Machine-learning estimates, not calculations

{"formula": "quartz (SiO2)", "sg": "P3221", "case": "nearest-neighbour configuration of a single H interstitial and a single Si vacancy", "xc": "ML-estimated HSE06", "binding energy (positive if they attract) (v_Si(-1) + H_i(+1) → v_Si–H_i(0)) [eV]": 3.61}
{"formula": "wurtzite AlN", "case": "Te_N-Li_i pair", "xc": "surrogate HSE06", "energy lowering upon pairing, Te_N(+2) + Li_i(+1) → Te_N–Li_i(+3) [eV]": -0.64}
{"formula": "diamond", "case": "H_i-N_i pair", "xc": "ML-HSE06", "defect-pair binding energy for H_i(0) + N_i(0) → H_i–N_i(0) [eV]": 3.65}
{"formula": "monoclinic HfO2", "case": "Si on Hf's site next to interstitial Na", "xc": "surrogate HSE06", "association energy for Si_Hf(0) + Na_i(+1) → Si_Hf–Na_i(+1) [eV]": 0.88}
{"formula": "4H-SiC", "case": "C_Si-K_i pair", "xc": "estimated HSE06", "binding energy for E_F pinned at the valence band's top [eV]": 0.42}
{"formula": "bixbyite Y2O3", "case": "Zn on Y's site next to Zr on Y's site", "xc": "ML-predicted HSE06", "energy lowering upon pairing, Zn_Y(-1) + Zr_Y(+1) → Zn_Y–Zr_Y(0) [eV]": 0.49}
{"formula": "β-Ga2O3", "sg": "C2/m", "case": "first-neighbour pair formed by a vacancy on the O sublattice and the La_Ga substitutional defect", "xc": "ML-predicted HSE06", "binding energy (positive if they attract) (La_Ga(0) + v_O(+2) → La_Ga–v_O(+2)) [eV]": 0.8}
{"formula": "zircon, ZrSiO4", "case": "Ge substituting for Si in the first coordination shell of an extra Cu atom between lattice sites", "xc": "surrogate HSE06", "pair binding energy at total charge -1 [eV]": 1.09}
{"formula": "wurtzite GaN", "case": "Nb-on-Ga substitution next to one Li atom in an interstitial position", "xc": "ML-HSE06", "pair binding energy (Nb_Ga(+2) + Li_i(+1) → Nb_Ga–Li_i(+3)) [eV]": -0.79}
{"formula": "diamond cubic Si", "sg": "Fd-3m", "case": "interstitial O next to interstitial vanadium (V, which isn't a vacancy)", "xc": "estimated HSE06", "binding energy of the complex ((Oᵢ-vanadiumᵢ)× from Oᵢ× + vanadiumᵢ×, energy released on pairing) [eV]": 0.66}
{"formula": "bixbyite In2O3", "sg": "Ia-3", "case": "Mn_i defect immediately neighbouring Lu at a site normally held by In", "xc": "surrogate HSE06", "binding energy (positive if they attract) (Lu_In(0) + Mn_i(+1) → Lu_In–Mn_i(+1)) [eV]": 0.12}
{"formula": "cubic BAs", "case": "nearest-neighbour configuration of the N-on-As substitution and the Cl_As substitutional defect", "xc": "estimated HSE06", "binding energy for Cl_As(+2) + N_As(0) → Cl_As–N_As(+2) [eV]": 0.36}
{"formula": "zinc-blende GaAs", "case": "N_i interstitial beside P substituting for Ga", "xc": "estimated HSE06", "binding energy of the -1 complex [eV]": 0.93}
{"formula": "β-Si3N4", "sg": "P63/m", "case": "Al on the Si sublattice in the first coordination shell of one Sr atom in place of a host Si atom", "xc": "ML-predicted HSE06", "binding energy evaluated at the valence band's top [eV]": 0.89}
{"formula": "A-type La2O3", "case": "complex of rhenium on the lanthanum site and a Be_i interstitial", "xc": "surrogate HSE06", "defect-pair binding energy for Re_La(-3) + Be_i(0) → Re_La–Be_i(-3) [eV]": 1.13}
{"formula": "wurtzite BeO", "case": "Cu on Be's site next to Ni on Be's site", "xc": "ML-predicted HSE06", "E_B (neutral) [eV]": 0.33}
{"formula": "c-BN", "case": "single La atom replacing B with one Sc atom in place of a host B atom as its nearest neighbour", "xc": "ML-HSE06", "binding energy of the complex formed via La_B(+2) + Sc_B(0) → La_B–Sc_B(+2) [eV]": 0.88}
{"formula": "crystalline InGaZnO4, with Ga and Zn ordered in rows", "case": "first-neighbour pair formed by one La atom in place of a host Ga atom and substitutional Ga on the Zn site", "xc": "ML-predicted HSE06", "binding energy of the +2 complex [eV]": -0.17}
{"formula": "tetragonal SrTiO3", "case": "one Ge atom in place of a host Ti atom immediately neighbouring an interstitial Be atom", "xc": "ML-HSE06", "binding energy (Fermi level at the conduction band's bottom) [eV]": 0.04}
{"formula": "monoclinic ZrO2", "case": "F_i defect directly beside a vacancy left by a missing O atom", "xc": "estimated HSE06", "binding energy when E_F lies at the host's own trapped hole's level [eV]": 0.53}
{"formula": "zinc-blende CdTe", "sg": "F-43m", "case": "Be atom at an interstitial site beside P on the Te site", "xc": "estimated HSE06", "binding energy of the complex formed via P_Te(-1) + Be_i(+2) → P_Te–Be_i(+1) [eV]": 1.21}
{"formula": "cuprite Cu2O", "case": "complex of the In-on-Cu substitution and a single Sr atom replacing Cu at nearest-neighbour separation", "xc": "estimated HSE06", "binding energy with pair and constituents neutral [eV]": 0.16}
{"formula": "zinc-blende SiGe", "sg": "F-43m", "case": "Se on Ge's site next to a vacancy of Ge, an ordered alloy", "xc": "surrogate HSE06", "binding energy (Fermi level at the conduction band's bottom) [eV]": 1.58}
{"formula": "2H-WS2", "case": "F at a site normally held by S in the first coordination shell of one C atom in place of a host S atom", "xc": "ML-estimated HSE06", "pair binding energy at total charge -1 [eV]": 0.94}
{"formula": "α-Al2O3", "case": "nearest-neighbour configuration of the F-on-O substitution and the Li interstitial", "xc": "ML-HSE06", "energy lowering upon pairing, F_O(-1) + Li_i(-1) → F_O–Li_i(-2) [eV]": 1.27}
{"formula": "zinc-blende InP", "sg": "F-43m", "case": "substitutional P on the In sublattice beside a Ga atom occupying a P site", "xc": "estimated HSE06", "energy released by the reaction Ga_P(-1) + P_In(+1) → Ga_P–P_In(0) [eV]": 2.19}
{"formula": "HfZrO4", "sg": "Pc", "case": "Se in place of one O atom beside P substituting for Zr, an ordered alloy", "xc": "ML-predicted HSE06", "binding energy (positive if they attract) (P_Zr(-1) + Se_O(0) → P_Zr–Se_O(-1)) [eV]": 1.31}
{"formula": "zinc-blende ZnSe", "sg": "F-43m", "case": "N substituting for Se as a nearest neighbour of an extra Na atom between lattice sites", "xc": "ML-estimated HSE06", "binding energy for E_F pinned at the conduction band's bottom [eV]": 0.61}
{"formula": "zinc-blende GaP", "case": "P monovacancy and the Li-on-Ga substitution side by side", "xc": "ML-estimated HSE06", "binding energy (positive if they attract) (Li_Ga(-2) + v_P(+1) → Li_Ga–v_P(-1)) [eV]": 1.67}
{"formula": "cubic Sc2O3", "case": "vacancy of O next to interstitial Mn", "xc": "ML-HSE06", "binding energy associated with v_O(+1) + Mn_i(+1) → v_O–Mn_i(+2) [eV]": 0.64}
{"formula": "2H-MoS2", "sg": "P63/mmc", "case": "W on the Mo sublattice as a nearest neighbour of Ga substituting for Mo", "xc": "estimated HSE06", "stabilization energy of the pair in Ga_Mo(0) + W_Mo(0) → Ga_Mo–W_Mo(0) [eV]": -0.08}
{"formula": "cubic ZnS", "case": "B on the Zn sublattice next to a single H interstitial", "xc": "ML-estimated HSE06", "pair binding energy for a Fermi level at the conduction band's bottom [eV]": 1.2}